Values estimated by a neural network:

We ran ML-DFT (r2SCAN) on triclinic Ti30NbAs2Ir7 (space group P1) and found that its estimated band gap is 0.00 eV.